Estimates for ideal, clean interfaces

At the surrogate r2SCAN+rVV10 level, I4/mmm ZrAl3(001) on Fd-3m ZrMo2(100) shows a W_sep of 3.71 J m-2.